Compound  Symmetry  Functional  Maximum integrated spin magnetization within an atomic sphere [μ_B]
orthorhombic VCoAl  No. 63  ML-DFT (r2SCAN)  0.84
rhombohedral Ti3Zn9AgRuW4  No. 166  ML-DFT (r2SCAN)  0.57
trigonal LaMoSbO6  No. 163  ML-DFT (r2SCAN)  1.07
FeNiGe4Rh2N2  Cmc21  ML-DFT (r2SCAN)  2.18
triclinic Ba3Mn3VNi3S10  No. 1  ML-DFT (r2SCAN)  3.90
monoclinic MnVTe4  No. 10  ML-DFT (r2SCAN)  3.51
monoclinic TiMoP4  No. 8  ML-DFT (r2SCAN)  0.42
monoclinic CaLa4Cu  No. 11  ML-DFT (r2SCAN)  0.11
tetragonal Ba6CoZn  No. 139  ML-DFT (r2SCAN)  1.84
orthorhombic CrCoB2  No. 26  ML-DFT (r2SCAN)  1.41
rhombohedral Nb2MnIn3  No. 166  ML-DFT (r2SCAN)  3.54
tetragonal Sc4FeCo3  No. 139  ML-DFT (r2SCAN)  2.06
monoclinic Sr6Y3Fe6Sb2OsO21  No. 9  ML-r2SCAN+U  3.50
tetragonal YVO4  No. 88  ML-DFT (r2SCAN)  0.86
tetragonal SrNiGaC  No. 129  ML-DFT (r2SCAN)  0.22
ScRu6In5  Pmmm  ML-DFT (r2SCAN)  0.62
orthorhombic LaRu  No. 51  ML-DFT (r2SCAN)  0.36
Cs5VO6  C2/m  ML-r2SCAN+U  0.65
Fr2Cu5Si4O14  P-1  ML-r2SCAN+U  0.69
monoclinic TiGa2MoO6  No. 15  ML-r2SCAN+U  1.74
cubic CoRhMnSn  No. 216  ML-DFT (r2SCAN)  3.75
rhombohedral NaSr3RuO6  No. 167  ML-DFT (r2SCAN)  1.57
tetragonal Cs4NaNp3Li12  No. 139  ML-r2SCAN+U  3.25
tetragonal AlVO4  No. 141  ML-DFT (r2SCAN)  0.91